Predictions of a model fitted to DFT for possibly hypothetical materials.

When La in Ti at 450 K is calculated with ML-r²SCAN, the free energy change per solute atom on segregation from the bulk to grain boundaries is -0.47 eV.

When antimony in hexagonal close-packed cobalt at 750 K is calculated with ML-r²SCAN, the free energy change per solute atom on segregation from the bulk to grain boundaries is -0.59 eV.

We ran ML-r²SCAN on the Cu host with Sb solute at T = 750 K and found that its free energy change per solute atom on segregation from the bulk to grain boundaries is -0.71 eV.

We ran ML-r²SCAN on the Ni host with Be solute at T = 800 K and found that its free energy change per solute atom on segregation from the bulk to grain boundaries is -0.38 eV.

When the Al host with P solute at T = 450 K is calculated with ML-r²SCAN, the free energy change per solute atom on segregation from the bulk to grain boundaries is -0.61 eV.

We ran ML-r²SCAN on the W host with Cl solute at T = 800 K and found that its free energy change per solute atom on segregation from the bulk to grain boundaries is -2.78 eV.

We ran ML-r²SCAN on In in Co at 850 K and found that its free energy change per solute atom on segregation from the bulk to grain boundaries is -0.67 eV.

We ran ML-r²SCAN on the Al host with Hg solute at T = 400 K and found that its free energy change per solute atom on segregation from the bulk to grain boundaries is -0.46 eV.

We ran ML-r²SCAN on the Ir host with Be solute at T = 500 K and found that its free energy change per solute atom on segregation from the bulk to grain boundaries is -0.69 eV.

We ran ML-r²SCAN on the Ir host with Zn solute at T = 550 K and found that its free energy change per solute atom on segregation from the bulk to grain boundaries is -0.32 eV.

We ran ML-r²SCAN on the Ni host with Nb solute at T = 400 K and found that its free energy change per solute atom on segregation from the bulk to grain boundaries is -0.62 eV.

We ran ML-r²SCAN on the Ta host with Au solute at T = 800 K and found that its free energy change per solute atom on segregation from the bulk to grain boundaries is -0.52 eV.